## tetragonal CuIn2PS2 (I-4m2), neutral V(Cu) center
ML-r2SCAN+rVV10 results
vacancy-induced change in total magnetic moment: 0.001 Bohr magnetons

## monoclinic Ca2Mn2Te2N (C2/m), neutral V(N) center
ML-DFT (r2SCAN) results
vacancy-induced change in total magnetic moment: 0.471 Bohr magnetons

## triclinic YMo3S4 (P-1), neutral V(S) center
ML-DFT (r2SCAN) results
vacancy-induced change in total magnetic moment: 0.000 Bohr magnetons

## hexagonal BaIr2 (P6/mmm), neutral V(Ir) center
ML-DFT (r2SCAN) results
vacancy-induced change in total magnetic moment: -0.004 Bohr magnetons

## Na7In7Si8Ge3O36 (P-1), neutral O vacancy
ML-DFT (r2SCAN) results
vacancy-induced change in total magnetic moment: 0.002 Bohr magnetons

## Mg2CoIr5B2 (P4/mbm), neutral Co vacancy
ML-DFT (r2SCAN) results
vacancy-induced change in total magnetic moment: 2.795 Bohr magnetons

## orthorhombic ZnVN2 (Pna2_1), neutral Vac(N) center
ML-DFT (r2SCAN) results
vacancy-induced change in total magnetic moment: 1.053 Bohr magnetons

## orthorhombic La2AuN (Pnma), neutral V(N) center
ML-DFT (r2SCAN) results
vacancy-induced change in total magnetic moment: 0.000 Bohr magnetons

## tetragonal Ge2CO (I4_1/amd), neutral V(O) center
ML-DFT (r2SCAN) results
vacancy-induced change in total magnetic moment: -0.003 Bohr magnetons

## hexagonal Pd2Sn3 (P6_3/mmc), neutral V(Sn) center
ML-DFT (r2SCAN) results
vacancy-induced change in total magnetic moment: 0.000 Bohr magnetons

## orthorhombic Ba2NpS4 (Pbam), neutral V(Ba) center
ML-r2SCAN+rVV10 results
vacancy-induced change in total magnetic moment: -0.447 Bohr magnetons

## Li28Ge17N32 (Cm), neutral N vacancy
ML-DFT (r2SCAN) results
vacancy-induced change in total magnetic moment: 1.026 Bohr magnetons

## orthorhombic Ca3ZnN (Cmcm), neutral V(N) center
ML-DFT (r2SCAN) results
vacancy-induced change in total magnetic moment: -0.004 Bohr magnetons

## monoclinic Co2Ti3Se8 (C2/m), neutral V(Se) center
ML-r2SCAN+rVV10 results
vacancy-induced change in total magnetic moment: 0.403 Bohr magnetons

## orthorhombic AgPdAsS2 (Cmc2_1), neutral V(S) center
ML-DFT (r2SCAN) results
vacancy-induced change in total magnetic moment: 0.001 Bohr magnetons

## rhombohedral Ca2AlNbO6 (R3), neutral V(O) center
ML-DFT (r2SCAN) results
vacancy-induced change in total magnetic moment: 0.003 Bohr magnetons

## orthorhombic Ir2In2B (Immm), neutral V(Ir) center
ML-DFT (r2SCAN) results
vacancy-induced change in total magnetic moment: -0.001 Bohr magnetons

## monoclinic Ca15Fe3BN14 (C2/m), neutral V(N) center
ML-DFT (r2SCAN) results
vacancy-induced change in total magnetic moment: 0.966 Bohr magnetons

## Al5Mo4As3S13 (R3m), neutral S vacancy
ML-r2SCAN+rVV10 results
vacancy-induced change in total magnetic moment: 0.000 Bohr magnetons

## cubic TiGd3N4 (Pm-3m), neutral V(N) center
ML-DFT (r2SCAN) results
vacancy-induced change in total magnetic moment: 1.099 Bohr magnetons

## tetragonal SrCu4Al8 (I4/mmm), neutral V(Cu) center
ML-DFT (r2SCAN) results
vacancy-induced change in total magnetic moment: 0.005 Bohr magnetons

## Ag2HgSiTe2S2 (C2), neutral Ag vacancy
ML-r2SCAN+rVV10 results
vacancy-induced change in total magnetic moment: -0.001 Bohr magnetons

## trigonal Sr7PbTa32O88 (P312), neutral V(O) center
ML-hybrid DFT (HSE06) results
vacancy-induced change in total magnetic moment: 0.007 Bohr magnetons

## Nd2TeS2 (Fddd), neutral S vacancy
ML-r2SCAN+rVV10 results
remark: 4f moments left out
vacancy-induced change in total magnetic moment: 0.006 Bohr magnetons

## cubic La4Pd12Ag (Im-3m), neutral V(Ag) center
ML-DFT (r2SCAN) results
vacancy-induced change in total magnetic moment: -0.002 Bohr magnetons

## Ta3GaN (Cmcm), neutral N vacancy
ML-DFT (r2SCAN) results
vacancy-induced change in total magnetic moment: -0.003 Bohr magnetons

## Ac2ScN3 (C2/c), neutral N vacancy
ML-DFT (r2SCAN) results
vacancy-induced change in total magnetic moment: 0.980 Bohr magnetons

## monoclinic hafnium diphosphate (C2), neutral V(O) center
ML-DFT (r2SCAN) results
vacancy-induced change in total magnetic moment: -0.003 Bohr magnetons

## triclinic Ge2As3Au5Se2S3 (P-1), neutral V(Au) center
ML-DFT (r2SCAN) results
vacancy-induced change in total magnetic moment: 0.004 Bohr magnetons

## orthorhombic SrCu2SiS4 (Ama2), neutral V(Cu) center
ML-DFT (r2SCAN) results
vacancy-induced change in total magnetic moment: 0.001 Bohr magnetons

## rhombohedral TlYS2 (R-3m), neutral V(S) center
ML-r2SCANh results
vacancy-induced change in total magnetic moment: -0.002 Bohr magnetons

## RbNaRh5Au3 (P-3m1), neutral Na vacancy
ML-DFT (r2SCAN) results
vacancy-induced change in total magnetic moment: 0.001 Bohr magnetons